Predictions of a model fitted to DFT for materials that may not exist (not calculations)

Calculations on ThSnSi2O7 (P-1) with ML-r²SCAN yield a hole effective mass of 3.8 mₑ.

With ML-r²SCAN, we obtain for Ge4WAl3(2 1 0) (I4/mcm) an electron work function of 4.42 eV.